Estimates for ideal, clean interfaces

Crystal	Theory	Remark	Work of separation [J m-2]
cubic YMg(111) on top of cubic YZn(100)	ML-estimated r²SCAN+rVV10	-	2.4
cubic ErAs(100) on top of hexagonal Ti2AlC(0001)	ML-estimated r²SCAN+rVV10	-	2.62
I4/mmm Ba2ZnN2(101) on P63/mmc BN(0001)	ML-estimated r²SCAN+rVV10	-	0.31
cubic RbF(100) on top of cubic LaN(100)	ML-estimated r²SCAN+rVV10	-	0.26
orthorhombic BaCu2Se2(100) on top of tetragonal PrOBr(001)	ML-estimated r²SCAN+rVV10	-	0.42
tetragonal MnPt(001) on top of orthorhombic Sr3P4(110)	ML-estimated r²SCAN+rVV10	this method failed a lab check: work of separation	2.17
tetragonal Sn(100) on top of tetragonal CuAl2(110)	ML-estimated r²SCAN+rVV10	-	1.39
cubic TbAs(100) on top of hexagonal Hf(10-11)	ML-estimated r²SCAN+rVV10	-	2.5
tetragonal CdAs2(100) on top of cubic ZrO2(111)	ML-estimated r²SCAN+rVV10	-	0.57
Fm-3m Ar(110) on F-43m ZnTe(110)	ML-estimated r²SCAN+rVV10	-	0.12
cubic ScS(100) on top of orthorhombic Sn2S3(001)	ML-estimated r²SCAN+rVV10	this method failed a lab check: work of separation	0.85
tetragonal Ni3P(100) on top of cubic YSb(100)	ML-estimated r²SCAN+rVV10	-	2.25
tetragonal Cu2HgSiTe4(001) on top of cubic ZrCoBi(100)	ML-estimated r²SCAN+rVV10	-	1.78
orthorhombic Cu2GeTe3(010) on top of cubic ThGe(100)	ML-estimated r²SCAN+rVV10	-	1.15
Pt(001)/SnO(001)	ML-estimated r²SCAN+rVV10	this method failed a lab check: a work of adhesion's change between two substrates	2.55
Fm-3m AgCl(100) on F-43m ZnS(110)	ML-estimated r²SCAN+rVV10	-	0.47